At the ML-DFT (r2SCAN) level, a (1 1 0)-oriented surface of CaMnO2 (P1) shows a r²SCAN adsorption energy of S of -0.9 eV. At the ML-DFT (r2SCAN) level, Ni2Cu2AuZn2 (C2/m) shows a heat of formation of -0.1 eV atom⁻¹. At the ML-r2SCAN+rVV10 level, Ag(111)/ZrC(001) (remark: this method failed a lab check) shows a W_sep of 1.7 J/m2. At the ML-r2SCANh level, Na3Ca4(B3)3F8 (C2/m) shows a static εr of 10. At the ML-DFT (r2SCAN) level, YbMnSiO5 (P-1) shows a plasma frequency ωp of 0.5 eV. According to ML-r2SCAN, quasi-harmonic to first order, KFePd3O8 (P1) has an average linear CTE at room temperature (r2SCAN) of 9 ppm/°C. According to ML-r2SCAN+rVV10 with HSE06 band edges, I4/mmm Ba2ZnN2(001) on P-3m1 SnSe2(0001) has a valence-band offset (Ba2ZnN2 minus SnSe2) of 0.7 eV. At the ML-r2SCAN with HSE06 band edges level, Co_Zr in baghdadite (Ca3ZrSi2O9) (remark: further charges may be stable) shows a trap level Et − Ev (0/-) of 2.0 eV.